However they are worded, all statements below give machine-learned estimates of the named method's results, not calculations or measurements. Some random noise has been added.

System: substitutional Be on the Ge site at the plane of contact between Hf5Si3 and Ge (111) (remark: an idealized interface); functional: ML-predicted DFT (r2SCAN); segregation energy: -1.95 eV.
Turning to a complex of a Zr atom occupying a Hf lattice site and a La atom occupying a Hf lattice site in o-hafnium dioxide (Pca2_1, No. 29), the ML-predicted hybrid DFT (HSE06) binding energy (positive if they attract) (between neutral defects) amounts to 0.6 eV.
For the interfacial work of separation (both surfaces relaxed, impurity retained by the one that binds it more strongly) for Mo (110)/C-ended W2C (110) (ζ-Fe2N structure) with 5.0e14 Mg atoms per square centimetre between film and substrate (remark: not checked against measurements), the ML-predicted DFT (r2SCAN) value is 2.5 J/m^2.
According to ML-predicted hybrid DFT (HSE06), the pairing energy (neutral pair from neutral constituents, > 0 is attractive) for interstitial Fe next to interstitial H in diamond-cubic Ge (Fd-3m) equals 2.30 eV.
The ML-predicted hybrid DFT (HSE06) result for the binding energy (positive if they attract) (between neutral defects) of the C_N–Pd_Si complex in β-Si3N4 (P63/m) is 2.5 eV.
Method: ML-predicted hybrid DFT (HSE06); property: incremental binding energy (separate cluster and interstitial minus the combined complex, all neutral); structure: a monovacancy with four Ga substituted in its first shell in Si after capturing interstitial vanadium; value: about 2.00 eV.
System: an overlayer of Cr (110) on TiB (101) (FeB structure) with a sheet density of 1.2e15 H atoms per cm² at the buried interface (remark: not checked against measurements); functional: ML-predicted DFT (r2SCAN); work of separation: 2.4 J/m^2.
As for substitutional Y next to the C interstitial in diamond-cubic Ge (#227), the binding energy (neutral defects, > 0 is attractive) with ML-predicted hybrid DFT (HSE06) comes out at 2.1 eV.
As for the W interstitial at an interface site in the YGe/SiGe (100) stack (remark: an idealized interface), the dopant segregation energy (best interface site relative to the semiconductor interior, negative if the interface is preferred) with ML-predicted DFT (r2SCAN) comes out at -2.0 eV.
